Machine-learning estimates for real and hypothetical materials (not calculations).

We ran ML-PBEsol on B1 O16 Zn15 (space group Cm) and found that its phonon-limited resistivity at 300 K is 26.2 μΩ cm.
When Nd3PbN (space group Pm-3m) is calculated with ML-PBEsol with spin–orbit coupling, the phonon-limited resistivity at 300 K is 37.2 μΩ cm.
We ran ML-PBEsol with spin–orbit coupling on Cu7 Fe1 Pd5 Pt1 Sr1 (space group R3) and found that its phonon-limited resistivity at 300 K is 18.3 μΩ cm.
When Pb1 Pt1 Tl1 (space group P4/mbm) is calculated with ML-PBEsol, the phonon-limited resistivity at 300 K is 28.6 μΩ cm.
We ran ML-r²SCAN on N3 Sc1 Ti4 (space group Pm-3m) and found that its phonon-limited resistivity at 300 K is 40.1 μΩ cm.
We ran ML-r²SCAN on TiBN2 (space group Pmc21) and found that its phonon-limited resistivity at 300 K is 33.8 μΩ cm.
We ran ML-r²SCAN on As2 Hf1 Ni1 (space group P4/nmm) and found that its phonon-limited resistivity at 300 K is 29.5 μΩ cm.
When Li3Ga4Co3Si2Sn (space group P4/mbm) is calculated with ML-r²SCAN, the phonon-limited resistivity at 300 K is 29.9 μΩ cm.